Rough figures, taken from calculations and perturbed at random

Compound  Case  Method  Remark  Result
β-Si3N4  Mn interstitial with charge 0, unpaired electrons: 3  approximate r2SCAN  -  kinetic barrier to long-range diffusion (along [0 0 1]) 0.31 eV
tetragonal SrTiO3  F interstitial with charge -1  approximate HSE06  -  diffusion barrier (within the (1 1 0) plane) 1.37 eV
zinc-blende ZnTe  0 state of interstitial Ru atoms, unpaired electrons: 2  approximate r2SCAN  The search reached its limit of time before it had tried every likely hop, so a lower path is likelier than usual  long-range migration barrier (in all three dimensions) 0.81 eV